Surrogate-model predictions

* m-HfO2, Cu interstitial adjacent to P incorporated on the O sublattice (Cu_i–P_O): ML-estimated HSE06 (remark: shallow levels aren't counted) (4+/6+) CTL below the CBM 4.02 eV
* 4H-SiC, Sc incorporated on the Si sublattice adjacent to Ag incorporated on the C sublattice (ScSi–AgC): ML-HSE06 (remark: shallow levels aren't counted) (2+/3+) CTL below the CBM 3.03 eV